Surrogate-model predictions

| crystal | symmetry | system | functional | remark | transition level above valence band (+1/0) [eV] |
|---|---|---|---|---|---|
| monoclinic HfO2 | P21/c | Ta on Hf's site next to interstitial Na | estimated HSE06 hybrid DFT | shallow levels aren't counted | 4.81 |
| wurtzite GaN | P63mc | P–La complex (PN–LaGa) | estimated HSE06 hybrid DFT | shallow levels aren't counted | 0.65 |